Surrogate-model predictions

We ran ML-predicted r2SCAN+rVV10 on R-3c LaAlO3(01-12) on Fm-3m KF(100) and found that its interface separation energy is 0.6 J m-2. We ran ML-predicted r2SCAN+rVV10 on Fm-3m Au(100) on Pm-3m ZrRh3(110) and found that its interface separation energy is 3.5 J m-2. When tetragonal In(101) on cubic PaIr$_3$(100) is calculated with ML-predicted r2SCAN+rVV10, the interface separation energy is 3.6 J m-2. When Pnnm PtGe2(010) on Pm-3m KMgF3(100) is calculated with ML-predicted r2SCAN+rVV10 (remark: this method failed a lab check: work of separation), the interface separation energy is 0.3 J m-2.